Machine-learning estimates, not calculations

P4/mmm TiAl(101) on P3121 IrGe4(10-10) was studied in ML-predicted r2SCAN+rVV10, where its work of separation equals 2.9 J/m².